Approximate values: calculated results with some random noise added.

Density functional theory with approximate r2SCAN (VASP, relaxed) puts the segregation energy ΔE_seg vs. bulk for the Se_Si impurity at film site 15 in wide sample 6 of the Si/a-Ti₀.₅₀Si₀.₅₀ interface (local coordination 7 Ti + 1 Si) at -1.95 eV.
Method: approximate r2SCAN+rVV10 with HSE06 band edges; property: hole barrier from ZnPS₃ into In₂Se₃-tet; structure: a vertical In2Se3-tet/ZnPS₃ heterostructure of monolayers (remark: this method failed a lab check: barrier for holes); value: -1.6 eV.
This section concerns a vacant zinc site in SeZn, whose charge-state transition level (−/2−) under the CBM in approximate HSE is 2.16 eV.
Going by approximate HSE, the metastable charge-state transition level (0/−) under the CBM for hydrogen at an interstitial site in α-quartz GeO₂ (No. 152) (remark: the host may rearrange around H_i(-1)) should be 0.90 eV.
We consider Cu in an interfacial interstitial site of the Ge-on-Si(001) heterostructure (1.69·10¹⁴ at./cm²) (remark: another sort of site lies lower), for which the approximate HSE E_rel (substitutional, Ge atomic layer 2, main interface site = 0) is about -0.2 eV.
Approximate r2SCAN+rVV10 with HSE06 band edges puts the hole barrier from ZnGa₂O₄ into Cu₂O for Fd-3m ZnGa2O4(110) on Pn-3m Cu2O(110) at about -3.42 eV.
In approximate HSE, the metastable charge-state transition level (+/0) referenced to the VBM associated with a vacant oxygen site in OZn is 1.80 eV.
We consider In0.9375Al0.0625As0.125P0.875/In0.625Al0.375As0.875P0.125 on InP(001), for which the approximate HSE06+SOC hole barrier from In₀.₉₃₇₅Al₀.₀₆₂₅As₀.₁₂₅P₀.₈₇₅ into In₀.₆₂₅Al₀.₃₇₅As₀.₈₇₅P₀.₁₂₅ is about -0.03 eV.
